Estimates for ideal, clean interfaces

PaAs2 (001)/PtSn (10-10) junction
functional: estimated r2SCAN+rVV10
ideal work of separation (W_sep): 1.07 J/m²

CoPt (100)/cubic NbN (100) junction
functional: estimated r2SCAN+rVV10
ideal work of separation (W_sep): 2.95 J/m²

TiIr3 (110)/Bi2GeTe4 (0001) junction
functional: estimated r2SCAN+rVV10
remark: this method failed a lab check: work of separation
ideal work of separation (W_sep): 2.29 J/m²

CrN (100)/Ge (110) junction
functional: estimated r2SCAN+rVV10
ideal work of separation (W_sep): 0.98 J/m²